compound & space group & method & bulk modulus [GPa] \\
\hline
La5Ru3Mn2 & I213 & ML-r2SCAN & 62 \\
C13H15FN2O2 & C2/c & ML-r2SCAN+rVV10 & 13.4 \\
Mg7Mn5O12 & P3m1 & ML-r2SCAN+U & 162 \\
V$_{3}$Cu$_{2}$S$_{4}$O$_{20}$ & P4/n, tetragonal & ML-r2SCAN+U & 58 \\
Na$_{3}$MnCr$_{2}$S$_{6}$ (sodium manganese chromium sulfide) & C2/m, monoclinic & ML-r2SCAN+rVV10 & 62 \\
Mn$_{2}$Fe$_{3}$O$_{6}$ (manganese iron oxide) & C2/m, monoclinic & ML-r2SCAN & 158 \\
KNa$_{3}$H$_{6}$Ru & Cm, monoclinic & ML-r2SCAN & 28.2 \\
Ba$_{2}$Pt$_{9}$Si$_{5}$As & C2, monoclinic & ML-PBEsol & 124 \\